Machine-learning estimates, not calculations

compound & system & functional & remark & trap level E$_{t}$ − E$_{v}$ (4-/2-) [eV] \\
\hline
m-ZrO$_{2}$ & (In$_{Zr}$ + As$_{Zr}$) complex & surrogate HSE06 & shallow levels aren't counted & 4.76 \\